Compound  Symmetry  Method  Result
Na3Ti8AsC9  Cm  ML-DFT-r2SCAN  plasma energy ħω_p 2.47 eV
YTi2GaFe4  R-3m  ML-DFT-r2SCAN  plasma energy ħω_p 2.76 eV
NbCrNiSn  Pm-3m  ML-DFT-r2SCAN  plasma energy ħω_p 3.58 eV
CaGaCu2Au8  R3m  ML-DFT-r2SCAN  plasma energy ħω_p 4.87 eV
Co6GaSb  P4/mmm  ML-DFT-r2SCAN  plasma energy ħω_p 5.23 eV
TiTaBi  P4/nmm  ML-DFT-r2SCAN  plasma energy ħω_p 4.03 eV
Hf2CoAs2  P63/mmc  ML-DFT-r2SCAN  plasma energy ħω_p 2.49 eV
YNi3Ag2  P63/mmc  ML-DFT-r2SCAN  plasma energy ħω_p 3.64 eV
Hf2PdAu3Ga2  P-4m2  ML-DFT-r2SCAN  plasma energy ħω_p 4.35 eV
In14SiAg6SnSb2  Fmmm  ML-DFT-r2SCAN  plasma energy ħω_p 4.83 eV
InRh6Al5  Cmmm  ML-DFT-r2SCAN  plasma energy ħω_p 4.60 eV
YSc2AgC  P4/mmm  ML-DFT-r2SCAN  plasma energy ħω_p 2.70 eV
Sr5Zn  C2/m  ML-DFT-r2SCAN  plasma energy ħω_p 2.53 eV
Y3Fe2Co7  R-3m  ML-DFT-r2SCAN  plasma energy ħω_p 2.83 eV
La3Y15HfInRh  R3m  ML-DFT-r2SCAN  plasma energy ħω_p 1.40 eV
EuInFe4Ni8  P-3m1  ML-DFT-r2SCAN  r2SCAN plasma frequency 3.44 eV
ZrPd4Sb  Cmmm  ML-DFT-r2SCAN  plasma energy ħω_p 4.14 eV
Ti15Mn3Ge6Se40  P-1  ML-DFT-r2SCAN  plasma energy ħω_p 0.90 eV
Lu3BiSe2  P-3m1  ML-r2SCAN+rVV10  plasma energy ħω_p 3.90 eV
La3NiGe2  P3m1  ML-DFT-r2SCAN  plasma energy ħω_p 1.70 eV
Ti4Ta2In5  P2/m  ML-DFT-r2SCAN  plasma energy ħω_p 2.23 eV
Zr5Te4Zn  P4/mmm  ML-DFT-r2SCAN  plasma energy ħω_p 3.14 eV
ScAu4Zn2  Pmn21  ML-DFT-r2SCAN  plasma energy ħω_p 4.51 eV
Y2Pd3Sn2  C2/m  ML-DFT-r2SCAN  plasma energy ħω_p 3.67 eV
Mg4Ga21Ag8Rh  R-3m  ML-DFT-r2SCAN  plasma energy ħω_p 4.52 eV
NbMg6Bi6  Immm  ML-DFT-r2SCAN  plasma energy ħω_p 2.86 eV
Li3Ge  Pm-3m  ML-DFT-r2SCAN  plasma energy ħω_p 5.85 eV
ordered Sr8In1.5Ga7.5  P-3m1  ML-DFT-r2SCAN  plasma energy ħω_p 2.10 eV
Sc6SbAs3P2  C2/m  ML-DFT-r2SCAN  plasma energy ħω_p 2.48 eV
Hf2SN  R-3m  ML-DFT-r2SCAN  plasma energy ħω_p 5.94 eV
La2SbN  P4/nmm  ML-DFT-r2SCAN  plasma energy ħω_p 0.62 eV
YCoRh2C  P4/mmm  ML-DFT-r2SCAN  plasma energy ħω_p 2.04 eV